# Values estimated by a neural network for real and hypothetical materials (not calculations)

Within ML-r2SCAN with HSE06's shift, a-Zn0.41Zr0.39Hf0.2O1.59 (remark: a learned potential made the glass; this method failed a lab check) is found to have an index of refraction at 633 nm of 2.094.
Within ML-r2SCAN with HSE06's shift, a-Si0.76Al0.24OxNy (N/(N+O) = 0.54) (remark: a learned potential made the glass; this method failed a lab check) is found to have an index of refraction at 633 nm of 1.823.
Within ML-r2SCAN with HSE06's shift, a-Si0.47Mg0.4Y0.13OxNy (N/(N+O) = 0.2) (remark: a learned potential made the glass; this method failed a lab check) is found to have an index of refraction at 633 nm of 1.747.
amorphous In60Ga24Ge16 oxide was studied in ML-r2SCAN with HSE06's shift (remark: a learned potential made the glass; this method failed a lab check), where its index of refraction at 633 nm equals 2.015.
a-Hf0.53In0.33Ga0.14O1.765 was studied in ML-r2SCAN with HSE06's shift (remark: a learned potential made the glass; this method failed a lab check), where its index of refraction at 633 nm equals 2.051.
a-Mg0.69Ti0.2Te0.11O1.31 was studied in ML-r2SCAN with HSE06's shift (remark: a learned potential made the glass; this method failed a lab check), where its index of refraction at 633 nm equals 1.920.
Within ML-r2SCAN with HSE06's shift, amorphous Sn65In21Si14 oxide (remark: a learned potential made the glass; this method failed a lab check) is found to have an index of refraction at 633 nm of 2.000.
Within ML-r2SCAN with HSE06's shift, a-Si0.81B0.19OxNy (N/(N+O) = 0.05) (remark: a learned potential made the glass; this method failed a lab check) is found to have an index of refraction at 633 nm of 1.484.
a-Ta0.76Ge0.24O2.38 was studied in ML-r2SCAN with HSE06's shift (remark: a learned potential made the glass; this method failed a lab check), where its index of refraction at 633 nm equals 2.004.
Within ML-r2SCAN with HSE06's shift, a-Si0.78B0.22OxNy (N/(N+O) = 0.2) (remark: a learned potential made the glass; this method failed a lab check) is found to have an index of refraction at 633 nm of 1.558.
Within ML-r2SCAN with HSE06's shift, a-Te0.6Bi0.4O1.8 (remark: a learned potential made the glass; this method failed a lab check) is found to have an index of refraction at 633 nm of 2.256.
a-P0.97Y0.03OxNy (N/(N+O) = 0.5) was studied in ML-r2SCAN with HSE06's shift (remark: a learned potential made the glass; this method failed a lab check), where its index of refraction at 633 nm equals 1.835.
a-Al0.61Hf0.39OxNy (N/(N+O) = 0.5) was studied in ML-r2SCAN with HSE06's shift (remark: a learned potential made the glass; this method failed a lab check), where its index of refraction at 633 nm equals 2.152.
a-Sn0.64Ga0.28In0.08O1.82 was studied in ML-r2SCAN with HSE06's shift (remark: a learned potential made the glass; this method failed a lab check), where its index of refraction at 633 nm equals 2.044.
Within ML-r2SCAN with HSE06's shift, a-Si0.54Sr0.46OxNy (N/(N+O) = 0.27) (remark: a learned potential made the glass; this method failed a lab check) is found to have an index of refraction at 633 nm of 1.757.
a-Al0.39Y0.31Hf0.3O1.65 was studied in ML-r2SCAN with HSE06's shift (remark: a learned potential made the glass; this method failed a lab check), where its index of refraction at 633 nm equals 1.914.
Within ML-r2SCAN with HSE06's shift, a-Si0.75Ba0.14Ti0.11O1.86 (remark: a learned potential made the glass; this method failed a lab check) is found to have an index of refraction at 633 nm of 1.598.
a-Al0.54Si0.27Sc0.19OxNy (N/(N+O) = 0.39) was studied in ML-r2SCAN with HSE06's shift (remark: a learned potential made the glass; this method failed a lab check), where its index of refraction at 633 nm equals 1.910.
a-La0.54Mg0.46O1.27 was studied in ML-r2SCAN with HSE06's shift (remark: a learned potential made the glass; this method failed a lab check), where its index of refraction at 633 nm equals 1.975.
a-Ge0.36Bi0.26In0.2Al0.18O1.68 was studied in ML-r2SCAN with HSE06's shift (remark: a learned potential made the glass; this method failed a lab check), where its index of refraction at 633 nm equals 1.989.
amorphous Sr52Cr48 oxynitride with 60% N was studied in ML-r2SCAN with HSE06's shift (remark: a learned potential made the glass; this method failed a lab check), where its index of refraction at 633 nm equals 2.065.
amorphous Hf80Y9Si8La3 oxide was studied in ML-r2SCAN with HSE06's shift (remark: a learned potential made the glass; this method failed a lab check), where its index of refraction at 633 nm equals 2.036.
Within ML-r2SCAN with HSE06's shift, a-Hf0.65Al0.35OxNy (N/(N+O) = 0.26) (remark: a learned potential made the glass; this method failed a lab check) is found to have an index of refraction at 633 nm of 2.157.
amorphous Hf73Al22Zr5 oxide was studied in ML-r2SCAN with HSE06's shift (remark: a learned potential made the glass; this method failed a lab check), where its index of refraction at 633 nm equals 2.031.
a-La0.54Hf0.41Si0.05OxNy (N/(N+O) = 0.47) was studied in ML-r2SCAN with HSE06's shift (remark: a learned potential made the glass; this method failed a lab check), where its index of refraction at 633 nm equals 2.367.
Within ML-r2SCAN with HSE06's shift, a-B0.73Al0.19Si0.08O1.54 (remark: a learned potential made the glass; this method failed a lab check) is found to have an index of refraction at 633 nm of 1.487.
a-Si0.81La0.15Zr0.04O1.925 was studied in ML-r2SCAN with HSE06's shift (remark: a learned potential made the glass; this method failed a lab check), where its index of refraction at 633 nm equals 1.587.
Within ML-r2SCAN with HSE06's shift, a-Zr0.79Al0.17Sr0.04OxNy (N/(N+O) = 0.6) (remark: a learned potential made the glass; this method failed a lab check) is found to have an index of refraction at 633 nm of 2.561.
Within ML-r2SCAN with HSE06's shift, a-B0.8Ti0.2OxNy (N/(N+O) = 0.43) (remark: a learned potential made the glass; this method failed a lab check) is found to have an index of refraction at 633 nm of 1.897.
Within ML-r2SCAN with HSE06's shift, amorphous Hf37Y30Al23Zr10 oxide (remark: a learned potential made the glass; this method failed a lab check) is found to have an index of refraction at 633 nm of 1.990.
Within ML-r2SCAN with HSE06's shift, amorphous Ir60La40 oxide (remark: a learned potential made the glass; this method failed a lab check) is found to have an index of refraction at 633 nm of 2.158.
Within ML-r2SCAN with HSE06's shift, amorphous Ta78Ni18Ga4 oxide (remark: a learned potential made the glass; this method failed a lab check) is found to have an index of refraction at 633 nm of 2.084.